Surrogate-model predictions

Sn(100) on a Ca-terminated CaTiO3(010) substrate by ML-estimated r2SCAN+rVV10 (remark: this method failed a lab check: a work of adhesion's change between two substrates) -> work of separation W_sep 0.53 J m-2
rhombohedral NaN3(01-12) on top of tetragonal HfO2(001) by ML-estimated r2SCAN+rVV10 -> work of separation W_sep 0.74 J m-2
CoAl(110) on a Li2O(111) substrate by ML-estimated r2SCAN+rVV10 (remark: this method failed a lab check: a work of adhesion's change between two substrates) -> work of separation W_sep 0.62 J m-2
Ir(111) on a polar orthorhombic hafnia-type ZrO2(100) substrate by ML-estimated r2SCAN+rVV10 (remark: this method failed a lab check: a work of adhesion's change between two substrates) -> work of separation W_sep 1.42 J m-2
orthorhombic Nb3B4(001) on top of cubic Mg2Si(111) by ML-estimated r2SCAN+rVV10 (remark: this method failed a lab check: work of separation) -> work of separation W_sep 2.37 J m-2
P6/mmm CoSn(20-21) on P63/mmc NiSb(10-10) by ML-estimated r2SCAN+rVV10 -> work of separation W_sep 1.64 J m-2
cubic TiRu(110) on top of tetragonal ZnSnSb2(110) by ML-estimated r2SCAN+rVV10 (remark: this method failed a lab check: work of separation) -> work of separation W_sep 2.52 J m-2
cubic ZrRh3(111) on top of orthorhombic Ca3Ti2O7(110) by ML-estimated r2SCAN+rVV10 (remark: this method failed a lab check: work of separation) -> work of separation W_sep 1.75 J m-2